Estimated by a model fitted to DFT

Task: estimate the estimated r²SCAN+rVV10 result for tetragonal YB$_4$ (100)/hexagonal MoTe$_2$ (0001) (remark: this method failed a lab check: work of separation).
Answer: work of interfacial separation 0.62 J/m²

Task: estimate the estimated r²SCAN+rVV10 result for tetragonal LaOF (100)/cubic BaSnO$_3$ (110).
Answer: work of interfacial separation 1.77 J/m²

Q: What does estimated r²SCAN+rVV10 give for the interface between TiAl (101) and Ti-terminated 312 MAX-structured Ti$_3$AlC$_2$ (0001) (remark: this method has passed no lab check, and failed one on pairs that react)?
A: The work of separation (WoS) is 3.92 J/m².

Task: estimate the estimated r²SCAN+rVV10 result for P6/mmm TaB2(10-11) on Fd-3m PrMg2(110).
Answer: work of interfacial separation 2.76 J/m²

Task: estimate the estimated r²SCAN+rVV10 result for tetragonal HfSiS (001)/hexagonal Nb$_2$AlC (0001).
Answer: work of interfacial separation 2.69 J/m²

Q: What does estimated r²SCAN+rVV10 give for hexagonal Ru$_7$B$_3$ (0001)/trigonal TiTe$_2$ (0001)?
A: The work of interfacial separation is 2.34 J/m².

Task: estimate the estimated r²SCAN+rVV10 result for hexagonal Zr (10$\bar{1}$1)/trigonal Ag$_2$F (01$\bar{1}$1).
Answer: work of interfacial separation 3.44 J/m²

Q: What does estimated r²SCAN+rVV10 give for MoSi2-type TaNi$_2$ (001)/orthorhombic CaSO$_4$ (010) (remark: this method failed a lab check: work of separation)?
A: The work of interfacial separation is 0.73 J/m².

Q: What does estimated r²SCAN+rVV10 give for cubic AlSb (100)/cubic NaBr (100)?
A: The work of interfacial separation is 0.29 J/m².

Q: What does estimated r²SCAN+rVV10 give for NaTl-type LiGa (111)/monoclinic MoO$_2$ (10$\bar{1}$)?
A: The work of interfacial separation is 1.45 J/m².

Q: What does estimated r²SCAN+rVV10 give for the interface between La (111) and B-terminated aluminium diboride-structured YB$_2$ (0001) (remark: this method has passed no lab check, and failed one on pairs that react)?
A: The work of separation (WoS) is 4.71 J/m².

Task: estimate the estimated r²SCAN+rVV10 result for orthorhombic Cu$_2$SnTe$_3$ (010)/cubic YMg (110).
Answer: work of interfacial separation 1.58 J/m²

Task: estimate the estimated r²SCAN+rVV10 result for Fm-3m Ir2P(110) on Pmc21 ScAlN2(010) [wurtzite (10-10)] (remark: this method failed a lab check: work of separation).
Answer: work of interfacial separation 2.44 J/m²

Task: estimate the estimated r²SCAN+rVV10 result for P6/mmm BaAg5(10-10) on P63/mmc Co(0001).
Answer: work of interfacial separation 2.14 J/m²

Task: estimate the estimated r²SCAN+rVV10 result for R-3m LiCoO2(10-14) on R-3m NaLuS2(0001).
Answer: work of interfacial separation 0.46 J/m²

Task: estimate the estimated r²SCAN+rVV10 result for tetragonal YSi$_2$ (101)/B2 HoMg (100).
Answer: work of interfacial separation 2.71 J/m²

Task: estimate the estimated r²SCAN+rVV10 result for body-centered tetragonal In (110)/rhombohedral NaLuS$_2$ (10$\bar{1}$4) (remark: this method failed a lab check: work of separation).
Answer: work of interfacial separation 0.46 J/m²

Task: estimate the estimated r²SCAN+rVV10 result for trigonal Sm$_2$O$_2$S (0001)/trigonal MgBr$_2$ (0001).
Answer: work of interfacial separation 0.36 J/m²

Q: What does estimated r²SCAN+rVV10 give for Nb(110) on SnO2(101) (rutile structure) (remark: this method failed a lab check: a work of adhesion's change between two substrates)?
A: The work of separation (WoS) is 4.03 J/m².

Task: estimate the estimated r²SCAN+rVV10 result for MoSi2-type TaNi$_2$ (110)/rhombohedral CaPdF$_6$ (01$\bar{1}$2) (remark: this method failed a lab check: work of separation).
Answer: work of interfacial separation 3.65 J/m²

Q: What does estimated r²SCAN+rVV10 give for R-3m CaCN2(01-12) on P4/nmm Ba2OTe(001)?
A: The work of interfacial separation is 0.37 J/m².

Task: estimate the estimated r²SCAN+rVV10 result for orthorhombic Ag$_3$Sn (100)/tetragonal CoSn$_2$ (110).
Answer: work of interfacial separation 1.49 J/m²

Q: What does estimated r²SCAN+rVV10 give for cubic ScB$_{12}$ (111)/hexagonal ScB$_2$ (10$\bar{1}$1)?
A: The work of interfacial separation is 4.39 J/m².

Q: What does estimated r²SCAN+rVV10 give for cubic V$_3$Sn (100)/cubic VH$_2$ (110)?
A: The work of interfacial separation is 3.4 J/m².